Approximate values: calculated results with some random noise added.

Question: For a (10-15) grain boundary in Ru with S in hole 1, what is the GB segregation energy E_seg per defect in approximate LDA (VASP, on a learned potential's structure)? Answer: about -2.25 eV.
For a (11-22) grain boundary in Ru with C in hole 3, the approximate r2SCAN meta-GGA GB segregation energy E_seg per defect is about 0.09 eV.
According to approximate r2SCAN meta-GGA, the GB segregation energy E_seg per defect for the H-decorated Σ7(123) GB in W (interstitial position 2) equals -1.22 eV.
Q: What is the approximate r2SCAN (VASP, on a learned potential's structure, cutoff ev: 450, mesh ang: 32, semicore: True) GB segregation energy E_seg per defect for a Mo Σ3(111) grain boundary with a vacancy at the loose site? A: -3.07 eV.
What does approximate r2SCAN (VASP, on a learned potential's structure, coarse mesh) give for the GB segregation energy E_seg per defect of the Σ = 11 (113) boundary in iridium with phosphorus segregated to the large-volume substitutional site? -1.4 eV.
Q: What is the approximate LDA (Quantum ESPRESSO, on a learned potential's structure) GB segregation energy E_seg per defect for a Σ13(320) iridium grain boundary with chlorine replacing the host atom at the large-volume site? A: about -2.73 eV.
The approximate r2SCAN meta-GGA number for the GB segregation energy E_seg per defect of a Σ = 9 (114) CSL boundary in molybdenum with the atom at the expanded site replaced by oxygen is -2.28 eV.
Density functional theory with approximate r2SCAN (Ansatz, on a learned potential's structure, grain ang: 15, mesh ang: 40, relaxed ang: 10) puts the GB segregation energy E_seg per defect for a Σ3(112) W grain boundary co-doped with H at interstitial position 1 and Si on the large-volume W site (3-fold cell) at -0.55 eV.
For the GB segregation energy E_seg per defect for a Σ11(113) grain boundary in Cu with C in hole 1, in a 3-fold cell, the approximate HSE06 (VASP, on a learned potential's structure, coarse mesh) value is -0.8 eV.
What does approximate r2SCAN (Ansatz, on a learned potential's structure, grain ang: 16, mesh ang: 24, relaxed ang: 11) give for the GB segregation energy E_seg per defect of the iridium Σ19(331) boundary with O incorporated interstitially at position no. 1? -2.2 eV.
The GB segregation energy E_seg per defect obtained with approximate r2SCAN (Ansatz) for a Σ11(113) grain boundary in Co with H in hole 1 is about 0.0 eV.
Method: approximate r2SCAN meta-GGA; property: GB segregation energy E_seg per defect; structure: a Σ17(410) grain boundary in Cu with O in hole 1; value: about -0.76 eV.
For reference, the approximate r2SCAN (Ansatz, on a learned potential's structure, mesh ang: 24) GB segregation energy E_seg per defect for a Σ = 5 (210) grain boundary in iridium with a substitutional Cl solute occupying the roomy site is about -2.47 eV.
Based on approximate r2SCAN (Ansatz, relaxing), the GB segregation energy E_seg per defect for a Σ5(210) Cu grain boundary with C at interstitial sites 1 and 2 is estimated at about -1.46 eV.
